Within ML-r2SCAN+rVV10 and r2SCAN, NaLaSiS4 in P-1 is found to have a dimensionless Fröhlich hole–phonon coupling constant of 4.0.